## amorphous S75Si17As8
ML-r²SCAN+D3 results
remark: a learned potential made the glass
formation energy: -0.31 eV/atom

## Fr1 S2 Y1 (space group R-3m)
ML-HSE06 results
electronic permittivity: 4.57

## Zn0.625Mg0.375Te/AlAs0.4375Sb0.5625 heterostructure on a (001) GaSb substrate
ML-HSE06 with spin–orbit coupling results
remark: this method failed a lab check
electron barrier from the first layer into the second: -0.42 eV

## amorphous Fe63Hf21Te16
ML-r²SCAN+rVV10 results
remark: a learned potential made the glass
formation energy: -0.08 eV/atom